{"formula": "P42/mnm RuO2(100) on C2/m MnPS3(001)", "xc": "ML-r2SCAN+rVV10", "remark": "this method failed a lab check", "ideal work of separation (W_sep) [J/m²]": 0.32}
{"formula": "a-CoYP (atomic ratio Co:Y:P = 91:7:2)", "xc": "ML-r²SCAN", "remark": "a learned potential made the glass", "mass per unit volume [g/cm^3]": 8.25}